Learned estimates of DFT results (not calculations):

crystal, functional, remark, φ_Bn [eV]
AuGa on AlN(0001), ML-r2SCAN with HSE06 band edges, this method failed a lab check, 2.49
IrSn₂/Ge(110) Schottky junction, ML-r2SCAN with HSE06 band edges, this method failed a lab check, 0.67
WRh₃/AlAs(110) Schottky junction, ML-r2SCAN with HSE06 band edges, this method failed a lab check, 0.84
"Nb2Se on Si(110), with segregated Ca", ML-r2SCAN with HSE06 band edges, this method failed a lab check, 0.36
"Sc₅Si₃/Si(111) Schottky junction, with segregated As", ML-r2SCAN with HSE06 band edges, this method failed a lab check, 0.23
Pd₃Sn/AlN(10-10) Schottky junction, ML-r2SCAN with HSE06 band edges, this method failed a lab check, 3.17
NbRh/ZnO(10-10) Schottky junction, ML-r2SCAN with HSE06 band edges, this method failed a lab check, -0.15
PdH/O-terminated diamond(110) Schottky junction, ML-r2SCAN with HSE06 band edges, this method failed a lab check, 3.51
HfAl3 on Ga2AsSb(001), ML-r2SCAN with HSE06 band edges, this method failed a lab check, 0.02
YTe/Ge(100) Schottky junction, ML-r2SCAN with HSE06 band edges, this method failed a lab check, 0.45
RuZn₃/AlSb(001) Schottky junction, ML-r2SCAN with HSE06 band edges, this method failed a lab check, 0.94
PdH/ZnS(110) Schottky junction, ML-r2SCAN with HSE06 band edges, this method failed a lab check, 1.60
TaGe2 on 3C-SiC(110), ML-r2SCAN with HSE06 band edges, this method failed a lab check, 0.56
ErGa₃/Si(111) Schottky junction, ML-r2SCAN with HSE06 band edges, this method failed a lab check; 4f levels left out, 0.38
CrB2 on InAlAs2(001), ML-r2SCAN with HSE06 band edges, this method failed a lab check, 0.52
ZrRu₂/Si(111) Schottky junction, ML-r2SCAN with HSE06 band edges, this method failed a lab check, 0.42
MnSi/ZnO(000-1) Schottky junction, ML-r2SCAN with HSE06 band edges, this method failed a lab check, -0.31
TaPd2 on ZnTe(001), ML-r2SCAN with HSE06 band edges, this method failed a lab check, 1.32
VSn2 on AlGaN2(0001), ML-r2SCAN with HSE06 band edges, this method failed a lab check, 1.14
RhSn₂/AlGaN₂(10-10) Schottky junction, ML-r2SCAN with HSE06 band edges, this method failed a lab check, 2.10
FeSn/Ge(110) Schottky junction, ML-r2SCAN with HSE06 band edges, this method failed a lab check, 0.54
V₃B₂/AlGaAs₂(001) Schottky junction, ML-r2SCAN with HSE06 band edges, this method failed a lab check, 0.86
ScNi₂Ga/Si(110) Schottky junction, ML-r2SCAN with HSE06 band edges, this method failed a lab check, 0.34
TiSb₂/Si(110) Schottky junction, ML-r2SCAN with HSE06 band edges, this method failed a lab check, 0.45